| Formula | Symmetry | Case | Method | Electron work function [eV] |
|---|---|---|---|---|
| (01-12) rhombohedral Pr2Pt3Al surface | R-3m, #166 | - | ML-r²SCAN | 3.22 |
| Zr6N5 | C2/m | (001) surface | ML-r2SCAN+rVV10 | 3.73 |